Estimates, from a fitted model

Columns: ML-estimated band gap energy [eV]; ML-estimated total thermal conductivity [W/(cm K)]; ML-estimated incompressibility [GPa]; ML-estimated Debye temperature [K]; ML-estimated linear thermal expansion coefficient [ppm/°C]
Rb3Bi1.75Sb0.25Br9 2.46, 0.00275, 14, 129, 34
FeO6RhSr3 1.51, 0.0219, 140, 392, 11
Bi2S0.6Te1.4Se [R-3m, rhombohedral] 0.31, 0.0072, 41, 170, 15
Ga2Te1.59Se1.41 1.55, 0.0186, 35, 212, 10
O22Pb4RbTaTe7 3.51, 0.0087, 40, 225, 18
Na7IN2 1.67, 0.0187, 29, 300, 31
AgK2NbSe4 2.15, 0.0079, 18, 150, 27
Ag3Bi9Cs4S17 1.03, 0.00451, 37, 184, 19
Br9I8Ni9Sb3Sn2 1.32, 0.0095, 22, 141, 20
GeSe5Y2 1.38, 0.0112, 55, 249, 12
GdO3Pr [Pnma, orthorhombic] 5.28, 0.0214, 140, 391, 10
InAg1.75Sb4.8875Bi0.8625Se11 0.86, 0.00494, 37, 173, 18
LiAg2As3H2O10 3.35, 0.0131, 55, 294, 16
Na2S8Sn2Zn3 2.76, 0.0159, 30, 237, 13
KO7ReSb2 2.57, 0.0186, 29, 239, 18
Ag2HgGe0.96Si0.04Te4 [I-4] 0.42, 0.0063, 42, 151, 8.0
Bi2CaFeO4Se 1.15, 0.0147, 72, 257, 13
Sn0.98Ti0.02O2 3.86, 0.63, 210, 555, 4.0
Fe5GeSeTe6 0.39, 0.0149, 40, 206, 15
InS0.81Se0.19 1.79, 0.0234, 37, 200, 14
O7S2Y2 6.37, 0.0441, 90, 415, 12
Yb0.5Gd1.5Sn2O7 4.30, 0.0264, 190, 491, 7.3
GeO3V2 0.42, 0.0438, 160, 517, 10
Ba2ZnSr0.88Ca0.12O4 4.00, 0.0113, 90, 322, 15